Properties predicted by machine learning (not calculations):

- YBi2Si (Pnma): ML-r²SCAN shear modulus 26.9 GPa
- V2ZrK2O8 (P-3): ML-r²SCAN+U shear modulus 21.5 GPa
- ordered Cs0.5Rb0.5FeSiO4 (P21): ML-r²SCAN+U+rVV10 shear modulus 23.2 GPa
- K2NiWO2(AsO4)2 (P41212): ML-r²SCAN+U shear modulus 41.5 GPa
- Sn6NiLa2 (Cmmm): ML-r²SCAN shear modulus 40.6 GPa
- SnMo3N (Pm-3m): ML-r²SCAN shear modulus 82 GPa
- AuVTi2 (P4/mmm): ML-r²SCAN shear modulus 49 GPa
- Cr2SiOSe4 (R3m): ML-r²SCAN+rVV10 shear modulus 26.6 GPa
- Nb3Ti2C4 (C2/m): ML-r²SCAN shear modulus 159 GPa
- NpNbSi6NiAu2 (F-43m): ML-r²SCAN shear modulus 63 GPa
- AlCu2Sr (R-3m): ML-r²SCAN shear modulus 28.7 GPa
- MgZn2CrN4 (Pmn21): ML-r²SCAN shear modulus 66 GPa
- In2AuAg (Amm2): ML-r²SCAN shear modulus 17.6 GPa
- Sc4C2Bi3 (P-3m1): ML-r²SCAN+rVV10 shear modulus 28.2 GPa
- GaHo3Se2 (Immm): ML-r²SCAN+rVV10 shear modulus 50 GPa
- Ca6Bi5Sc (Immm): ML-r²SCAN shear modulus 23.4 GPa
- NiTa4As2 (I4/mcm): ML-r²SCAN+rVV10 shear modulus 103 GPa
- GaNi3Nb2 (Cmmm): ML-r²SCAN shear modulus 59 GPa
- In3Ga3NiGe9 (R-3m): ML-r²SCAN shear modulus 37.0 GPa
- Be61La4Si6 (P321): ML-r²SCAN shear modulus 116 GPa
- TiPN2 (Fd-3m): ML-GGA-PBEsol shear modulus 100 GPa
- Cu3Cd2MgB4O12 (P1): ML-r²SCAN shear modulus 42.0 GPa
- cobalticyanic acid (P-31m): ML-r²SCAN shear modulus 9.5 GPa
- ScFeSiO6 (P-31c): ML-r²SCAN+U shear modulus 118 GPa